Crystal	Space group	System	Method	Remark	(0/-) charge transition level above the VBM [eV]
Li₂GaAlSe₄ (lithium gallium aluminum selenide)	I-4	Mg-on-Al substitution	ML-DFT-HSE06	further charges may be stable	0.55